MoFe₆Sb₄ [I4mm]
functional: ML-DFT (r2SCAN)
ωp: 2.18 eV

melt-quenched amorphous Te-Ag (8 at.% Ag, balance Te)
functional: ML-r2SCAN+rVV10
remark: a learned potential made the glass
E_form: 0.12 eV per atom

MgSi₅Sn [P4/mmm]
functional: ML-DFT (r2SCAN)
formation energy from the elements: 0.17 eV per atom

Ba2Sr2Ca2IClO16 [P-1]
functional: ML-DFT (r2SCAN)
isotope-pure κph at room temperature, averaged over directions (BTE, r2SCAN): 1.45 W/m·K